Estimated by a model fitted to DFT

1. monoclinic HfO₂ (P2₁/c, monoclinic), Li_{Hf}–Sc_{Hf} pair: estimated HSE06 hybrid DFT pairing energy ((Li_{Hf}–Sc_{Hf})′′′′ formed from Li_{Hf}′′′ + Sc_{Hf}′, energy released on pairing) -0.53 eV